Within ML-DFT-r2SCAN, Nb4CaS8 (space group #66) is found to have a bulk modulus B of 58 GPa.

PSe2 (110) (space group #136) was studied in ML-DFT-r2SCAN, where its DFT-r2SCAN adsorption energy of atomic hydrogen equals 0.03 eV.

Ta0.41Ba0.24Ge0.2Ga0.15O1.89 glass was studied in ML-r2SCAN+rVV10 (remark: a learned potential made the glass), where its Young's modulus of elasticity equals 68 GPa.

Within ML-DFT-r2SCAN, non-crystalline Ni0.54Zr0.17B0.29 (remark: a learned potential made the glass; the modulus is about 15% above a fully relaxed glass's) is found to have a Young's modulus of elasticity of 156 GPa.

Within ML-r2SCAN+rVV10 with HSE06 band edges, V on Cd's site in CdInAsS (space group R3m) (in the growth that favours it most) (remark: further charges may be stable) is found to have a formation energy with the Fermi level at midgap of 1.22 eV.

Fe3In2Al4Se4S8 (space group #87) was studied in ML-DFT-r2SCAN, where its estimated energy gap equals 0.64 eV.

Within ML-DFT-r2SCAN, crystalline VZr on top of a-ZrO2 (remark: a learned potential made the glass) is found to have a W_sep (unrelaxed) of 4.35 J/m².

HfPb3Se8 (space group #65) was studied in ML-DFT-HSE06, where its estimated energy gap equals 0.04 eV.

Within ML-r2SCAN+rVV10, B0.48Al0.27Si0.16La0.09O1.58 glass (remark: a learned potential made the glass) is found to have a mass per unit volume of 2.79 g cm⁻³.

Cr2HfO8 (space group I-4) was studied in ML-DFT-HSE06, where its estimated energy gap equals 3.29 eV.

tantalum silicon yttrium oxynitride glass (Si/(Ta+Si+Y) = 0.4, Y/(Ta+Si+Y) = 0.15, N/(N+O) = 0.26) was studied in an ML model of a learned potential, where its density (d) equals 5.54 g cm⁻³.

Within ML-r2SCAN+rVV10 with HSE06 band edges, the baddeleyite-type ZrO2(001)/Be(0001) interface is found to have an n-type Schottky barrier height of 1.12 eV.

Within an ML model of the study of a defect (r2SCAN+rVV10, against HSE06's band edges), the H interstitial in Hg2MgTe3 (space group #9) (remark: further charges may be stable) is found to have a defect formation energy for a midgap Fermi level, minimized over the allowed atomic chemical potentials of 1.47 eV.

Al0.48Si0.4Sr0.12O1.64 glass was studied in ML-DFT-r2SCAN (remark: a learned potential made the glass), where its estimated electronic gap counting tail states equals 4.38 eV.

Sb-site Si in LaSrSbTe (space group #160) was studied in ML-DD-RSH-CAM (remark: further charges may be stable), where its acceptor ionization energy (1-/0) equals 0.26 eV.

Within ML-DFT-HSE06, Sc3Gd2Rb5O10 (2-1-12) (space group #162) (from the bulk band edges) is found to have a valence band maximum below the vacuum level of 4.26 eV.